Estimated by a model fitted to DFT

ML-estimated r2SCAN+rVV10 predicts that Cr3Si(110) [Pm-3n] grown on TbMg(110) [Pm-3m] has an ideal work of separation of 3.2 J/m^2.